Estimated by a model fitted to DFT

| Crystal | Case | Method | Result |
|---|---|---|---|
| monoclinic gallium(III) oxide | substitutional Hf impurity at the Ga site next to a substitutional Ni impurity at the Ga site | ML-predicted HSE06 | E_bind for (Hf_Ga–Ni_Ga)⁰ from Hf_Ga⁺ + Ni_Ga⁻ (> 0 is attractive) 0.44 eV |
| silicon | Fe in an interstitial position next to O in an interstitial position | ML-estimated HSE06 | E_bind for (Fe_i–O_i)⁰ from Fe_i⁰ + O_i⁰ (> 0 is attractive) 0.43 eV |